Surrogate-model predictions

{"compound": "ZnGa2O4 (100) [Fd-3m]/BiOF (001) [P4/nmm] interface", "method": "ML-estimated r²SCAN+rVV10", "work of separation [J/m²]": 1.1}
{"compound": "I4/mmm TaNi2(110) on Pm-3m FeNi3(111)", "method": "ML-estimated r²SCAN+rVV10", "work of separation [J/m²]": 5.27}
{"compound": "Cu2SnTe3 (101) [Imm2]/Ba3SnO (111) [Pm-3m] interface", "method": "ML-estimated r²SCAN+rVV10", "work of separation [J/m²]": 1.52}
{"compound": "MoO2 (010) [P21/c]/GeO2 (10-10) [P3121] interface", "method": "ML-estimated r²SCAN+rVV10", "remark": "this method failed a lab check: work of separation", "work of separation [J/m²]": 2.04}
{"compound": "I4/mmm In(001) on Pa-3 PdSb2(100)", "method": "ML-estimated r²SCAN+rVV10", "work of separation [J/m²]": 1.18}
{"compound": "NbAs (001) [I41md]/MgSc2S4 (100) [Fd-3m] interface", "method": "ML-estimated r²SCAN+rVV10", "remark": "this method failed a lab check: work of separation", "work of separation [J/m²]": 1.99}
{"compound": "CrO2 (100) [P42/mnm]/Si (100) [Fd-3m] interface", "method": "ML-estimated r²SCAN+rVV10", "remark": "this method failed a lab check: work of separation", "work of separation [J/m²]": 2.92}
{"compound": "I4/mmm TiH2(101) on R-3m MoB2(10-11)", "method": "ML-estimated r²SCAN+rVV10", "work of separation [J/m²]": 3.42}